Machine-learning estimates, not calculations

ZnSe (space group F-43m), As migration by the interstitial mechanism, zinc-blende, charge 0 by ML-r²SCAN => migration barrier 0.53 eV
SiC (space group F-43m), diffusion of C-site Mg via C vacancies, 3C, q=-1 by ML-r²SCAN => migration barrier 5.35 eV
zinc oxide ZnO (space group P63mc), migration of the In interstitial, wurtzite, q=+3 by ML-r²SCAN => migration barrier 1.12 eV
zinc sulfide ZnS (space group F-43m), migration of the Pd interstitial, zinc-blende, q=0 by ML-predicted r²SCAN => migration barrier 0.59 eV
lanthanum aluminum oxide LaAlO3 (space group R-3c), migration of the Sn interstitial, rhombohedral, q=+4 by surrogate HSE06 => migration barrier 2.12 eV
beryllium oxide BeO (space group P63mc), diffusion of Be-site W via Be vacancies, wurtzite, q=-2 by surrogate r²SCAN => migration barrier 2.61 eV
zinc telluride ZnTe (space group F-43m), migration of the Pt interstitial, zinc-blende, q=+2 by surrogate r²SCAN => migration barrier 0.79 eV
zirconium oxide ZrO2 (space group P42/nmc), migration of the vanadium interstitial, tetragonal, q=0 by estimated r²SCAN => migration barrier 1.97 eV
Cu2O (space group Pn-3m), Ta migration by the interstitial mechanism, cuprite, charge +4 by ML-estimated HSE06 => migration barrier 1.02 eV
aluminum arsenide AlAs (space group F-43m), diffusion of As-site F via As vacancies, zinc-blende, q=+3 by ML-estimated r²SCAN => migration barrier 2.26 eV
lithium tantalum oxide LiTaO3 (space group R3c), migration of the Be interstitial, rhombohedral, q=+2 by surrogate HSE06 => migration barrier 1.02 eV
titanium oxide TiO2 (space group P42/mnm), migration of the Se interstitial, rutile, q=+6 by estimated r²SCAN => migration barrier 1.12 eV
titanium silicide TiSi2 (space group Fddd), diffusion of Si-site Te via Si vacancies, C54 by surrogate r²SCAN => migration barrier 1.19 eV
HfSiO4 (space group I41/amd), migration of the Ge interstitial, zircon-type, q=+2 by ML-HSE06 => migration barrier 0.74 eV
BN (space group P63/mmc), diffusion of N-site Br via N vacancies, hexagonal, q=+3 by estimated HSE06 => migration barrier 5.48 eV
Y3Al5O12 (space group Ia-3d), Ga migration by the interstitial mechanism, garnet, charge +3 by surrogate r²SCAN => migration barrier 0.87 eV